# Estimates from a network trained on simulations for known or invented materials (not simulated directly)

- Zn2Si2SbAs3 in C2, Fe on Zn's site: ML-r2SCAN with HSE06 band edges (remark: further charges may be stable) transition level above valence band (0/-1) 1.03 eV
- MgZnC4O10 in Cmcm, No. 63, vacant O site (Va_{O}): ML-HSE06 (remark: further charges may be stable) transition level above valence band (0/-1) 5.53 eV
- Mg2CdSe3 in Cc, No. 9, N dopant on a Se site (N_{Se}): ML-r2SCAN+rVV10 with HSE06 band edges (remark: further charges may be stable) transition level above valence band (0/-1) 0.63 eV
- 4M-yttrium selenide fluoride, Mg dopant on an Y site (Mg_{Y}): ML-r2SCAN with HSE06 band edges (remark: further charges may be stable) transition level above valence band (0/-1) 0.41 eV
- BS in R-3m, O on S's site: ML-r2SCAN+rVV10 with HSE06 band edges (remark: further charges may be stable) transition level above valence band (0/-1) 2.42 eV
- AgMg2TlS4 in I-42m, No. 121, N dopant on a S site (N_{S}): ML-DD-RSH-CAM (remark: further charges may be stable) transition level above valence band (0/-1) 1.50 eV
- B2OSeF2 in R-3m, O vacancy: ML-HSE06 (remark: further charges may be stable) transition level above valence band (0/-1) 4.14 eV
- WSe2 in P63/mmc, As on Se's site: ML-r2SCAN+rVV10 with HSE06 band edges (remark: further charges may be stable) transition level above valence band (0/-1) 0.08 eV
- Ba4CuAsS3 in P63/mmc, Cu vacancy: ML-DD-RSH-CAM (remark: further charges may be stable) transition level above valence band (0/-1) 0.18 eV
- RbCu2PSe4 in P3121, Cu on Se's site: ML-DD-RSH-CAM (remark: further charges may be stable) transition level above valence band (0/-1) 1.75 eV
- Sm2O2Te in I4/mmm, No. 139, vacant O site (Va_{O}): ML-DD-RSH-CAM (remark: further charges may be stable; 4f levels left out) transition level above valence band (0/-1) 2.28 eV
- CdInAsS in R3m, No. 160, Sn dopant on an As site (Sn_{As}): ML-HSE06 (remark: further charges may be stable) transition level above valence band (0/-1) 0.50 eV
- Ag3InF6 in R-3, F vacancy: ML-DD-RSH-CAM (remark: further charges may be stable) transition level above valence band (0/-1) 4.65 eV
- Be3WN4 in Pmn2_1, No. 31, antisite W on the Be sublattice (W_{Be}): ML-HSE06 (remark: further charges may be stable) transition level above valence band (0/-1) 3.57 eV
- SrCa(CO3)2 in Pmc21, Li on Sr's site: ML-r2SCAN with HSE06 band edges (remark: further charges may be stable) transition level above valence band (0/-1) 1.82 eV
- Hf2RhIrAs2 in Pm, No. 6, Sb dopant on an As site (Sb_{As}): ML-r2SCAN with HSE06 band edges (remark: further charges may be stable) transition level above valence band (0/-1) 0.84 eV
- dirhodium trisulfide (Rh2S3) in Pbcn, No. 60, P dopant on a S site (P_{S}): ML-r2SCAN with HSE06 band edges (remark: further charges may be stable) transition level above valence band (0/-1) 0.00 eV
- CaAs in P-62m, interstitial H: ML-r2SCAN+rVV10 with HSE06 band edges (remark: further charges may be stable) transition level above valence band (0/-1) 0.01 eV
- magnesium aluminium oxide (MgAl2O4) in Cmcm, No. 63, In dopant on a Mg site (In_{Mg}): ML-HSE06 (remark: further charges may be stable) transition level above valence band (0/-1) 6.05 eV
- Cu6As4S9 in P1, C on As's site: ML-HSE06 (remark: further charges may be stable) transition level above valence band (0/-1) 0.03 eV
- MoTe2 in P63/mmc, Mo vacancy: ML-r2SCAN+rVV10 with HSE06 band edges (remark: further charges may be stable) transition level above valence band (0/-1) 0.59 eV
- BaInP in P3m1, No. 156, vacant P site (Va_{P}): ML-r2SCAN+rVV10 with HSE06 band edges (remark: further charges may be stable) transition level above valence band (0/-1) 0.68 eV
- YSbSe3 in R3m, No. 160, vacant Sb site (Va_{Sb}): ML-r2SCAN with HSE06 band edges (remark: further charges may be stable) transition level above valence band (0/-1) 0.00 eV
- orthorhombic calcium metaplumbate, Cu dopant on a Ca site (Cu_{Ca}): ML-r2SCAN with HSE06 band edges (remark: further charges may be stable) transition level above valence band (0/-1) 1.98 eV